{"compound": "HfSnS3", "space_group": "Pnma", "system": "Nb on Hf's site", "method": "ML-HSE", "remark": "further charges may be stable", "transition level above valence band (0/-1) [eV]": 1.20}
{"compound": "NaLiAl2Te4", "space_group": "I-4, No. 82", "system": "substitutional Sr on the Al site (SrAl)", "method": "ML-r²SCAN+rVV10 with HSE06 band edges", "remark": "further charges may be stable", "transition level above valence band (0/-1) [eV]": 0.76}
{"compound": "hafnium oxide (HfO2)", "space_group": "P2_1/c, No. 14", "system": "substitutional Al on the Hf site (AlHf)", "method": "ML-PBE0", "remark": "further charges may be stable", "transition level above valence band (0/-1) [eV]": 1.31}
{"compound": "Hf3ZrO8", "space_group": "P1, No. 1", "system": "substitutional Mn on the Zr site (MnZr)", "method": "ML-r²SCAN with HSE06 band edges", "remark": "further charges may be stable", "transition level above valence band (0/-1) [eV]": 2.21}
{"compound": "copper aluminum oxide (CuAlO2)", "space_group": "P6_3/mmc, No. 194", "system": "substitutional Cr on the Cu site (CrCu)", "method": "ML-r²SCAN with HSE06 band edges", "remark": "further charges may be stable", "transition level above valence band (0/-1) [eV]": 3.21}
{"compound": "GaAlN2", "space_group": "P3m1, No. 156", "system": "substitutional Mg on the Al site (MgAl)", "method": "ML-r²SCAN with HSE06 band edges", "remark": "further charges may be stable", "transition level above valence band (0/-1) [eV]": 0.62}
{"compound": "BaGa2Ge2O8", "space_group": "P21/c", "system": "Eu on Ga's site", "method": "ML-r²SCAN with HSE06 band edges", "remark": "further charges may be stable", "transition level above valence band (0/-1) [eV]": 4.57}
{"compound": "RbIn6Sn3ClO10", "space_group": "I-4, No. 82", "system": "O-site vacancy (VO)", "method": "ML-HSE", "remark": "further charges may be stable", "transition level above valence band (0/-1) [eV]": 1.66}
{"compound": "Mg8B5N10I", "space_group": "Imma, No. 74", "system": "substitutional Si on the B site (SiB)", "method": "ML-r²SCAN with HSE06 band edges", "remark": "further charges may be stable", "transition level above valence band (0/-1) [eV]": 3.03}
{"compound": "Ca2SeF2", "space_group": "I4/mmm, No. 139", "system": "F-site vacancy (VF)", "method": "ML-DD-RSH-CAM", "remark": "further charges may be stable", "transition level above valence band (0/-1) [eV]": 3.94}
{"compound": "lithium peroxide (Li2O2)", "space_group": "P6_3/mmc, No. 194", "system": "substitutional N on the O site (NO)", "method": "ML-r²SCAN with HSE06 band edges", "remark": "further charges may be stable", "transition level above valence band (0/-1) [eV]": 3.20}
{"compound": "Mg2VN3", "space_group": "Cmc21", "system": "P on N's site", "method": "ML-HSE", "remark": "further charges may be stable", "transition level above valence band (0/-1) [eV]": 2.96}
{"compound": "RbBaNbS4", "space_group": "P2_1/m, No. 11", "system": "Nb-site vacancy (VNb)", "method": "ML-r²SCAN+rVV10 with HSE06 band edges", "remark": "further charges may be stable", "transition level above valence band (0/-1) [eV]": 2.13}
{"compound": "BaCa3Al4P6", "space_group": "P1", "system": "S on P's site", "method": "ML-DD-RSH-CAM", "remark": "further charges may be stable", "transition level above valence band (0/-1) [eV]": 1.45}
{"compound": "MgIn2SiAs4", "space_group": "I-42m, No. 121", "system": "Si-site vacancy (VSi)", "method": "ML-HSE", "remark": "further charges may be stable", "transition level above valence band (0/-1) [eV]": 1.34}
{"compound": "BeZnSn2As4", "space_group": "I-4, No. 82", "system": "As-site vacancy (VAs)", "method": "ML-r²SCAN with HSE06 band edges", "remark": "further charges may be stable", "transition level above valence band (0/-1) [eV]": 0.52}
{"compound": "SnGaON", "space_group": "Pca21", "system": "Ga vacancy", "method": "ML-HSE", "remark": "further charges may be stable", "transition level above valence band (0/-1) [eV]": 0.82}
{"compound": "Sc2W3O12", "space_group": "Pbcn", "system": "N on O's site", "method": "ML-r²SCAN with HSE06 band edges", "remark": "further charges may be stable", "transition level above valence band (0/-1) [eV]": 2.58}
{"compound": "GaIn4P5", "space_group": "Imm2, No. 44", "system": "antisite P on the Ga sublattice (PGa)", "method": "ML-DD-RSH-CAM", "remark": "further charges may be stable", "transition level above valence band (0/-1) [eV]": 1.70}
{"compound": "strontium phosphate (Sr3(PO4)2)", "space_group": "R-3m, No. 166", "system": "substitutional Li on the Sr site (LiSr)", "method": "ML-r²SCAN with HSE06 band edges", "remark": "further charges may be stable", "transition level above valence band (0/-1) [eV]": 1.33}
{"compound": "WMoSe4", "space_group": "P-6m2, No. 187", "system": "antisite Se on the W sublattice (SeW)", "method": "ML-HSE", "remark": "further charges may be stable", "transition level above valence band (0/-1) [eV]": 0.86}
{"compound": "Ba3(YO3)As", "space_group": "P63/mmc", "system": "O on As's site", "method": "ML-HSE", "remark": "further charges may be stable", "transition level above valence band (0/-1) [eV]": 1.58}
{"compound": "gallium arsenate (GaAsO4)", "space_group": "P3_121, No. 152", "system": "H interstitial (H_i)", "method": "ML-DD-RSH-CAM", "remark": "further charges may be stable", "transition level above valence band (0/-1) [eV]": 6.76}
{"compound": "boron phosphide (BP)", "space_group": "F-43m, No. 216", "system": "substitutional Zn on the P site (ZnP)", "method": "ML-r²SCAN with HSE06 band edges", "remark": "further charges may be stable", "transition level above valence band (0/-1) [eV]": 0.87}
{"compound": "Li2PdO2", "space_group": "Immm", "system": "interstitial H", "method": "ML-HSE", "remark": "further charges may be stable", "transition level above valence band (0/-1) [eV]": 2.55}
{"compound": "C5H6O6U", "space_group": "P2_1/c, No. 14", "system": "C-site vacancy (VC)", "method": "ML-r²SCAN with HSE06 band edges", "remark": "further charges may be stable", "transition level above valence band (0/-1) [eV]": 3.52}
{"compound": "Bi2Si2O7", "space_group": "C2/m, No. 12", "system": "substitutional Pb on the Bi site (PbBi)", "method": "ML-r²SCAN with HSE06 band edges", "remark": "further charges may be stable", "transition level above valence band (0/-1) [eV]": 1.00}
{"compound": "C10H12La2O16", "space_group": "P2_1/c, No. 14", "system": "substitutional N on the O site (NO)", "method": "ML-HSE", "remark": "further charges may be stable", "transition level above valence band (0/-1) [eV]": 3.44}
{"compound": "leiteite zinc metaarsenite", "system": "substitutional Mn on the Zn site (MnZn)", "method": "ML-DD-RSH-CAM", "remark": "further charges may be stable", "transition level above valence band (0/-1) [eV]": 5.18}
{"compound": "YCuOSe", "space_group": "P4/nmm, No. 129", "system": "substitutional Mg on the Y site (MgY)", "method": "ML-r²SCAN with HSE06 band edges", "remark": "further charges may be stable", "transition level above valence band (0/-1) [eV]": 0.02}
{"compound": "AgSc3P2Se2", "space_group": "P-4m2", "system": "Ag vacancy", "method": "ML-DD-RSH-CAM", "remark": "further charges may be stable", "transition level above valence band (0/-1) [eV]": 0.03}
{"compound": "barium diselenide (BaSe2)", "space_group": "C2/c, No. 15", "system": "substitutional C on the Se site (CSe)", "method": "ML-HSE", "remark": "further charges may be stable", "transition level above valence band (0/-1) [eV]": 1.52}